ML-r²SCAN predicts that a Sr2Ru2O7(311) slab (Fd-3m) has a γ_surf of 1.0 J/m^2.